{"formula": "LaSc0.75In0.25O3/SrSn0.25Ti0.75O3 on BaSnO3(001)", "xc": "an ML model of a dielectric-dependent hybrid+SOC", "remark": "this method failed a lab check", "electron barrier from the first layer into the second [eV]": -2.6}
{"formula": "junction between Sr0.5Ca0.5HfO3 and SrSnO3, (001) orientation, at the in-plane lattice constant of La0.5Y0.5Ga0.75In0.25O3", "xc": "an ML model of a dielectric-dependent hybrid+SOC", "remark": "this method failed a lab check", "electron barrier from the first layer into the second [eV]": -2.1}
{"formula": "SrTiO3/YScO3 on CaTiO3(001)", "xc": "an ML model of a dielectric-dependent hybrid+SOC", "remark": "this method failed a lab check", "electron barrier from the first layer into the second [eV]": 3.2}
{"formula": "junction between Sr0.5Pb0.5SnO3 and LaAl0.5Y0.5O3, (001) orientation, at the in-plane lattice constant of LaYO3", "xc": "an ML model of a dielectric-dependent hybrid+SOC", "remark": "this method failed a lab check", "electron barrier from the first layer into the second [eV]": 3.1}
{"formula": "junction between Sr0.5Ca0.5HfO3 and CaSnO3, (001) orientation, at the in-plane lattice constant of SrHfO3", "xc": "an ML model of a dielectric-dependent hybrid+SOC", "remark": "this method failed a lab check", "electron barrier from the first layer into the second [eV]": -2.3}
{"formula": "junction between SrHfO3 and LaSc0.75In0.25O3, (001) orientation, at the in-plane lattice constant of NdScO3", "xc": "an ML model of a dielectric-dependent hybrid+SOC", "remark": "this method failed a lab check", "electron barrier from the first layer into the second [eV]": 0.6}
{"formula": "junction between Sr0.5Pb0.5HfO3 and Ca0.5Pb0.5ZrO3, (001) orientation, at the in-plane lattice constant of SrSnO3", "xc": "an ML model of a dielectric-dependent hybrid+SOC", "remark": "this method failed a lab check", "electron barrier from the first layer into the second [eV]": 0.4}
{"formula": "LaScO3/LaSc0.75Lu0.25O3 on SrHfO3(001)", "xc": "an ML model of a dielectric-dependent hybrid+SOC", "remark": "this method failed a lab check", "electron barrier from the first layer into the second [eV]": 0.2}